Estimates for ideal, clean interfaces

We ran surrogate r2SCAN+rVV10 on the monoclinic SrNb2O6(101)/orthorhombic BaSiO3(001) interface and found that its separation work is 0.9 J/m2. When the cubic YB12(110)/orthorhombic GaO2H(100) interface is calculated with surrogate r2SCAN+rVV10 (remark: this method failed a lab check: work of separation), the separation work is 2 J/m2. We ran surrogate r2SCAN+rVV10 on the cubic Li2Te(110)/hexagonal LiO(10-12) interface and found that its separation work is 1.17 J/m2. We ran surrogate r2SCAN+rVV10 on Fm-3m Al(111) on Fm-3m CaS(100) (remark: this method failed a lab check: work of separation) and found that its separation work is 0.51 J/m2. When the tetragonal CaMoO4(101)/tetragonal RbAlF4(100) interface is calculated with surrogate r2SCAN+rVV10, the separation work is 0.77 J/m2. We ran surrogate r2SCAN+rVV10 on the tetragonal Ti4O5(101)/orthorhombic LaYO3(100) interface (remark: this method failed a lab check: work of separation) and found that its separation work is 2.04 J/m2. When Rh(001) on CaZrO3(001) (orthorhombic perovskite structure) is calculated with surrogate r2SCAN+rVV10 (remark: this method failed a lab check: a work of adhesion's change between two substrates), the ideal work of separation (W_sep) is 1.69 J/m2. When Fm-3m Rh(111) on P63/mmc Ti(0001) is calculated with surrogate r2SCAN+rVV10, the separation work is 6.19 J/m2. When the orthorhombic SrRuO3(010)/cubic MgSe(100) interface is calculated with surrogate r2SCAN+rVV10 (remark: this method failed a lab check: work of separation), the separation work is 1.62 J/m2. When the cubic Rh(111)/tetragonal Cr5B3(001) interface is calculated with surrogate r2SCAN+rVV10, the separation work is 6.2 J/m2. We ran surrogate r2SCAN+rVV10 on the orthorhombic CrB(021)/orthorhombic Cu3Sn(021) interface and found that its separation work is 3.7 J/m2. We ran surrogate r2SCAN+rVV10 on the hexagonal Pt2B(0001)/monoclinic MgV2O6(001) interface (remark: this method failed a lab check: work of separation) and found that its separation work is 0.96 J/m2.